Estimates for ideal, clean interfaces

[ML-r2SCAN+rVV10] cubic ZrC(100) deposited on tetragonal Ir3Si(001): work of separation W_sep = 3.63 J/m2
[ML-r2SCAN+rVV10] cubic Cu(100) deposited on hexagonal BaAgSb(0001) (remark: this method failed a lab check: work of separation): work of separation W_sep = 0.8 J/m2
[ML-r2SCAN+rVV10] Pm-3m Ti3InN(100) on Pm-3m TbZn(111): work of separation W_sep = 2.81 J/m2
[ML-r2SCAN+rVV10] P63/mmc Nb4AlC3(0001) on Fm-3m TiN(100): work of separation W_sep = 2.63 J/m2
[ML-r2SCAN+rVV10] cubic LaP(100) deposited on cubic AgSbF6(100): work of separation W_sep = 1.36 J/m2
[ML-r2SCAN+rVV10] tetragonal Ti4O5(001) deposited on orthorhombic LaRh(010): work of separation W_sep = 1.45 J/m2
[ML-r2SCAN+rVV10] Pm-3m PdCu3(110) on P213 CoSi(110): work of separation W_sep = 3.56 J/m2
[ML-r2SCAN+rVV10] P63/mmc Nb2AlC(0001) on Pnma Ir2Si(001): work of separation W_sep = 5.58 J/m2
[ML-r2SCAN+rVV10] orthorhombic ZrSi2(010) deposited on orthorhombic FeAs2(101) (remark: this method failed a lab check: work of separation): work of separation W_sep = 3.02 J/m2
[ML-r2SCAN+rVV10] cubic MgPd(100) deposited on tetragonal CoF2(110) (remark: this method failed a lab check: work of separation): work of separation W_sep = 1.63 J/m2
[ML-r2SCAN+rVV10] monoclinic MgWO4(010) deposited on cubic SrTe(100): work of separation W_sep = 0.77 J/m2
[ML-r2SCAN+rVV10] Fm-3m AcH2(111) on R-3 SbI3(01-12) (remark: this method failed a lab check: work of separation): work of separation W_sep = 1.67 J/m2